## VTe₂/PdSe₂ monolayer contact
ML-r2SCAN+rVV10 results
unrelaxed work of adhesion: 0.3 J/m2

## amorphous Fe oxynitride with 5% N
ML-r2SCAN results
remark: a learned potential made the glass
static k value: 16